compound, symmetry, case, functional, remark, result
monoclinic ordered BaTe0.5S0.5, "P21, no. 4", temperature: 300, ML-r²SCAN+rVV10, -, direction-averaged phonon thermal conductivity of the isotopically pure crystal at room temperature from the Boltzmann transport equation with r2SCAN 1.62 W m-1 K-1
tetragonal Ni3WO7, "P4/mmm, no. 123", -, ML-r²SCAN+U, -, plasma frequency ω_p 0.98 eV
junction between GaAs1−xSbx (x = 0.6875) and ZnxCd1−xSe (x = 0.4375) on a (001) InP substrate, -, -, ML-HSE06 + spin-orbit coupling, this method failed a lab check, CBO (second layer relative to the first layer) -0.39 eV
amorphous Y18Nb12La5.3O64.8, -, -, ML-r²SCAN+rVV10, a learned potential made the glass, modulus of elasticity 99 GPa
amorphous Al26.8Ba16.5O56.7, -, -, ML-r²SCAN+rVV10, a learned potential made the glass, dens. 4.11 g/cm3
tetragonal Hf2VSi21, "P4/mmm, no. 123", (110) slab, ML-DFT (r2SCAN), -, E_surf 1.35 J/m2
Mg2HgTe3, P31, -, "ML-HSE06 with spin-orbit coupling where it matters, averaged at 300 K, over all directions", -, HSE06 mean hole effective mass m_h* 0.90 m0
tetragonal Sr2PoTe, "I-42d, no. 122", temperature: 300, ML-r²SCAN+rVV10, -, direction-averaged phonon thermal conductivity of the isotopically pure crystal at room temperature from the Boltzmann transport equation with r2SCAN 1.62 W m-1 K-1
amorphous SrTiO3 gate dielectric on GaN, -, -, ML-r²SCAN with hybrid band edges, a learned potential made the glass; this method failed a lab check, conduction-edge offset (barrier for electrons) 1.69 eV
"WC(10-10) (P-6m2)/N(111) (Fd-3m), coincidence cell 3", -, -, ML-r²SCAN+rVV10, this method failed a lab check, ideal work of separation (W_sep) 1.78 J/m2
Li, Fm-3m, dilute Cu solute, ML-DFT (r2SCAN), -, enthalpy of dissolution of the solute from its elemental form 0.13 eV
amorphous Zn48Zr30Sn17Ga5 oxide, -, -, ML-DFT (r2SCAN), a learned potential made the glass, ε_s 17.0
TaO2(110) (P42/mnm)/AgI(111)B (F-43m) stack, -, -, ML-r²SCAN+rVV10 with HSE06 band edges, this method failed a lab check, electron barrier height 0.55 eV
Mn3ZnHgSe5, P1, (010) surface, ML-DFT (r2SCAN), -, IP 5.85 eV
triclinic NiCl6I2, "P-1, no. 2", (1-10) slab, an ML model of the study of adsorption in HSE06+D4 (starting from r²SCAN+rVV10's structures), -, energy of adsorption of CO from the D4-corrected HSE06 hybrid functional -0.24 eV
junction between PbHfxGe1−xO3 (x = 0.25) and PbTixGe1−xO3 (x = 0.25) on a (001) LaAl0.5Ga0.5O3 substrate, -, -, an ML model of a dielectric-dependent hybrid + spin-orbit coupling, this method failed a lab check, CBO (second layer relative to the first layer) -0.21 eV